Estimated by a model fitted to DFT

surrogate r2SCAN+rVV10 run on Fd-3m HfMo2(111) on R-3m B6P(0001) (remark: this method failed a lab check: work of separation) finished: work of separation per unit area = 5 J/m2
surrogate r2SCAN+rVV10 run on LuMg(111) [Pm-3m] deposited on ZnV2O6(10-1) [C2/m] (remark: this method failed a lab check: work of separation) finished: work of separation per unit area = 4.09 J/m2
surrogate r2SCAN+rVV10 run on PdTe(10-10) [P6_3/mmc] deposited on MoS2(0001) [P6_3/mmc] (remark: this method failed a lab check: work of separation) finished: work of separation per unit area = 0.28 J/m2
surrogate r2SCAN+rVV10 run on ErMg(100) [Pm-3m] deposited on Ta5N6(10-10) [P6_3/mcm] finished: work of separation per unit area = 4.69 J/m2
surrogate r2SCAN+rVV10 run on GaPO4(01−12) covered by Cd(0001) (remark: this method failed a lab check: a work of adhesion's change between two substrates) finished: interface separation energy = 0.32 J/m2
surrogate r2SCAN+rVV10 run on Ni5Ge3(110) [C2] deposited on HfRu(100) [Pm-3m] finished: work of separation per unit area = 4.45 J/m2
surrogate r2SCAN+rVV10 run on LaMg(110) [Pm-3m] deposited on InGaP2(112) [P-4m2] [zincblende (110)] (remark: this method failed a lab check: work of separation) finished: work of separation per unit area = 2.23 J/m2
surrogate r2SCAN+rVV10 run on Ti3Al(10-10) [P6_3/mmc] deposited on Na(110) [Im-3m] finished: work of separation per unit area = 1.23 J/m2
surrogate r2SCAN+rVV10 run on Ti(0001) on ScPO4(100) (zircon structure) (remark: this method failed a lab check: a work of adhesion's change between two substrates) finished: interface separation energy = 1.49 J/m2
surrogate r2SCAN+rVV10 run on P63/mcm Zr5Ge3(10-10) on P4/mmm FePd(001) finished: work of separation per unit area = 4.02 J/m2
surrogate r2SCAN+rVV10 run on Pm-3m Ni3Ge(111) on P-3m1 Ta2C(0001) finished: work of separation per unit area = 5.04 J/m2
surrogate r2SCAN+rVV10 run on P63/mmc Be(10-10) on P42/mnm SnO2(100) (remark: this method failed a lab check: work of separation) finished: work of separation per unit area = 2.33 J/m2
surrogate r2SCAN+rVV10 run on Na2O(110) [Fm-3m] deposited on Ta2O5(100) [C2/c] finished: work of separation per unit area = 1.21 J/m2
surrogate r2SCAN+rVV10 run on Pd7Se2(001) [P2_1/c] deposited on RuB2(110) [Pmmn] finished: work of separation per unit area = 2.85 J/m2
surrogate r2SCAN+rVV10 run on Te(10-10) [P3_121] deposited on Ca2SnO4(010) [Pbam] finished: work of separation per unit area = 0.82 J/m2
surrogate r2SCAN+rVV10 run on SiO2(001) [P4_32_12] deposited on CaWO4(001) [I4_1/a] finished: work of separation per unit area = 2.23 J/m2
surrogate r2SCAN+rVV10 run on LiRhO2(0001) [R-3m] deposited on MoS2(0001) [P6_3/mmc] finished: work of separation per unit area = 0.42 J/m2
surrogate r2SCAN+rVV10 run on VNi3(001) [I4/mmm] deposited on ScTaO4(11-1) [P2/c] (remark: this method failed a lab check: work of separation) finished: work of separation per unit area = 2.13 J/m2
surrogate r2SCAN+rVV10 run on CuGaS2(110) [I-42d] deposited on HfSe3(001) [P2_1/m] finished: work of separation per unit area = 0.37 J/m2
surrogate r2SCAN+rVV10 run on Al(111) on NbC(110) (rock salt structure) (remark: this method has passed no lab check, and failed one on pairs that react) finished: interface separation energy = 3.39 J/m2
surrogate r2SCAN+rVV10 run on Li2CN2(100) [I4/mmm] deposited on SnO2(110) [P4_2/mnm] finished: work of separation per unit area = 1.17 J/m2
surrogate r2SCAN+rVV10 run on Pb(001) on B-ended HfB2(0001) (aluminium diboride structure) (remark: this method has passed no lab check, and failed one on pairs that react) finished: interface separation energy = 2.02 J/m2
surrogate r2SCAN+rVV10 run on ZrSi2(001) [Cmcm] deposited on Mg(10-11) [P6_3/mmc] finished: work of separation per unit area = 1.99 J/m2
surrogate r2SCAN+rVV10 run on Mo2N(001) [I4_1/amd] deposited on LiF(100) [Fm-3m] (remark: this method failed a lab check: work of separation) finished: work of separation per unit area = 0.66 J/m2